{"compound": "Bi2NiCoO6", "space_group": "P2_1/c", "method": "ML-HSE06", "predicted band gap [eV]": 0.1}
{"compound": "amorphous Ta2O5-SiO2-La2O3 (molar ratio 30.7:57.1:12.1)", "method": "ML-HSE06", "remark": "a learned potential made the glass", "predicted energy gap including band tails [eV]": 5.1}
{"compound": "CuSn3Se8S12", "space_group": "Cm", "method": "ML-r2SCAN+rVV10", "shear modulus [GPa]": 10}
{"compound": "CdPbSe2", "space_group": "Cm", "system": "Pb vacancy, in the growth that favours it most", "method": "ML-r2SCAN+rVV10 with HSE06 band edges", "remark": "further charges may be stable", "defect formation energy E^f for a mid-gap Fermi level [eV]": 0.6}
{"compound": "InAs0.6875P0.3125/Al0.75Ga0.25As0.5Sb0.5 heterostructure grown on GaAs(001)", "method": "ML-HSE06 with spin–orbit coupling", "remark": "this method failed a lab check", "Ec(Al0.75Ga0.25As0.5Sb0.5) - Ec(InAs0.6875P0.3125) [eV]": 0.6}
{"compound": "Ba6In2N", "space_group": "Fm-3m", "method": "ML-r2SCAN", "ΔHf [eV per atom]": -0.5}
{"compound": "C8P2F4(100)", "space_group": "P2_12_12_1", "method": "ML-r2SCAN+rVV10", "surface formation energy [J/m2]": 0.1}
{"compound": "BaRh2O4", "space_group": "Ibam", "method": "ML-r2SCAN+U", "ΔHf [eV per atom]": -1.5}